Properties predicted by machine learning (not first-principles results).

At the ML-r2SCAN+rVV10 level, Ta(110) on Mo-ended Mo3Si(001) (A15 structure) (remark: this method failed a lab check) shows an effective work of adhesion min(W_sep, 2γ_metal) of 4.77 J m-2.
According to ML-r2SCAN+U, Ag2 Hf1 O8 Ta1 (space group Cmmm) has a transverse sound velocity of 3.01 km/s.
At the ML-r2SCAN+rVV10 level, Mg2 P1 Sb3 Si2 (space group C2) (at T = 300 K) shows a median phonon MFP for thermal transport of 200 nm.
At the ML-r²SCAN level, Al1 Cr2 Fe4 Pd1 (space group P-1) shows an unscreened Drude ħω_p of 2.90 eV.